ML estimates for possibly hypothetical materials:

Crystal	Symmetry	Theory	Result
LaMnAl5	I-42m	ML-r2SCAN	estimated bandgap 0.0 eV
magnesium titanium hydride (Mg₃Ti₂H)	Cmcm	ML-r2SCAN	compression modulus 60 GPa
AlV₆Cr₂Fe₁₂Si₃	Pbcm	ML-PBEsol	formation enthalpy -0.4 eV atom⁻¹
AcBrClF	R3m	ML-r2SCAN	compression modulus 26 GPa